yttrium molybdenum tin nitride Y8Mo18SnN27 (P-3m1, trigonal)
functional: ML-r2SCANh
formation enthalpy: -0.95 eV per atom

natisite-type Li2TiGeO5, (0 0 1)-oriented surface
functional: ML-DFT (r2SCAN)
ionization potential: 5.48 eV

Pd (001)/ZnGa2O4 (001)
functional: ML-r2SCAN+rVV10 with HSE06 band edges
n-type Schottky barrier: 1.61 eV

orthorhombic lanthanum lutetium oxide
functional: ML-hybrid DFT (HSE06)
estimated E_gap: 6.49 eV

SrS (100)/HoN (100) stack
functional: ML-r2SCAN+rVV10
remark: this method failed a lab check
interfacial work of separation: 0.53 J/m^2

Zn-Ga compound Zn(Ga3)2 (P21/c, monoclinic), neutral vacancy on the zinc sublattice (V_Zn), under zinc-rich conditions
functional: ML-r2SCAN+rVV10
formation energy: 0.27 eV

amorphous silicon tantalum titanium oxynitride (Si0.49Ta0.45Ti0.06O1.483N0.494)
functional: ML-DFT (r2SCAN)
remark: a learned potential made the glass
estimated gap with tail states: 2.45 eV

ZnH8C6O4 (P-1, triclinic), vacancy on the hydrogen sublattice (V_H), defect formation energy minimized over growth conditions
functional: ML-r2SCAN with HSE06 band edges
remark: further charges may be stable
defect formation enthalpy with the Fermi energy at midgap: 1.79 eV